Machine-learning estimates, not calculations

Q: What does estimated HSE06 give for Y at a site normally held by Ga immediately neighbouring Ca on the Ga sublattice in monoclinic Ga2O3?
A: The binding energy (positive if they attract) (Ca_Ga(-1) + Y_Ga(0) → Ca_Ga–Y_Ga(-1)) is 0.01 eV.

Q: What does surrogate HSE06 give for S on O's site next to interstitial O in α-Al2O3?
A: The reaction energy gain for S_O(+3) + O_i(+1) → S_O–O_i(+4) is 2.24 eV.

Task: estimate the estimated HSE06 result for hafnium at a gallium site beside a C_Ga substitution in hexagonal GaN.
Answer: binding energy of the pair in charge state 0 0.73 eV

Task: estimate the ML-estimated HSE06 result for the Li_Al-N_i pair in wurtzite AlN in P63mc.
Answer: binding energy in the neutral charge state 3.68 eV

Task: estimate the ML-predicted HSE06 result for an extra, interstitial sodium atom beside a Mg_Ca substitution in CaF2 in Fm-3m.
Answer: energy released by the reaction Mg_Ca(0) + Na_i(+1) → Mg_Ca–Na_i(+1) 0.38 eV

Q: What does ML-predicted HSE06 give for Hf on O's site next to interstitial Fe in monoclinic HfO2?
A: The binding energy (positive if they attract) (Hf_O(+4) + Fe_i(+2) → Hf_O–Fe_i(+6)) is -0.29 eV.

Task: estimate the surrogate HSE06 result for one W atom in place of a host Si atom in the first coordination shell of the S-on-Si substitution in silicon.
Answer: binding energy (positive if they attract) (S_Si(+1) + W_Si(+1) → S_Si–W_Si(+2)) 1.52 eV

Task: estimate the ML-predicted HSE06 result for Al on C's site next to interstitial O in diamond.
Answer: binding energy (positive if they attract) (Fermi level at mid-gap) 0.91 eV

Q: What does estimated HSE06 give for O on the C site paired with S in place of one Si atom in 4H-SiC?
A: The binding energy (positive if they attract) (Fermi level at the valence band's top) is -1.9 eV.

Task: estimate the ML-HSE06 result for Al on Sc's site next to Y on Sc's site in bixbyite Sc2O3.
Answer: binding energy with the Fermi level at the conduction band's bottom 0.18 eV

Q: What does estimated HSE06 give for Ta substituting for Zr paired with one F atom in place of a host O atom at nearest-neighbour distance in HfZrO4 in Pc (an ordered alloy)?
A: The defect-pair binding energy for F_O(+1) + Ta_Zr(+1) → F_O–Ta_Zr(+2) is -0.23 eV.

Q: What does ML-HSE06 give for a Na atom occupying a Ga site paired with S substituting for As in cubic GaAs?
A: The pair binding energy (Na_Ga(-1) + S_As(+1) → Na_Ga–S_As(0)) is 1.05 eV.

Task: estimate the estimated HSE06 result for Cl on O's site next to interstitial Be in c-In2O3.
Answer: complex binding energy with E_F at the host's own trapped hole's level -0.74 eV

Q: What does ML-estimated HSE06 give for a fluorine atom occupying an oxygen site paired with germanium in place of one gallium atom in InGaZnO4 in P2/m (an ordered alloy)?
A: The binding energy of the +2 complex is -0.6 eV.

Task: estimate the ML-HSE06 result for Na in place of one Ge atom next to a S_O substitution in rutile GeO2.
Answer: complex binding energy with E_F at the conduction band's bottom 0.45 eV

Task: estimate the ML-HSE06 result for the Ge_Mo-V_S complex in 2H-MoS2 in P63/mmc.
Answer: association energy for Ge_Mo(-2) + v_S(0) → Ge_Mo–v_S(-2) 0.71 eV

Task: estimate the ML-HSE06 result for interstitial Si and As at a site normally held by Si on neighbouring sites in α-quartz SiO2.
Answer: energy lowering upon pairing, As_Si(+1) + Si_i(+2) → As_Si–Si_i(+3) -1.81 eV

Q: What does ML-predicted HSE06 give for a nearest-neighbor pair of Re substituting for B and Al substituting for B in h-BN in P63/mmc?
A: The binding energy (Fermi level at the conduction band's bottom) is 0.4 eV.

Task: estimate the ML-HSE06 result for niobium at a gallium site paired with a Ti_Ga substitution in zinc-blende GaP.
Answer: defect-pair binding energy for Nb_Ga(0) + Ti_Ga(0) → Nb_Ga–Ti_Ga(0) 0.2 eV

Q: What does ML-HSE06 give for one Na atom in an interstitial position immediately neighbouring an extra Ni atom between lattice sites in zinc-blende CdTe?
A: The binding energy at E_F = the valence band's top is -0.56 eV.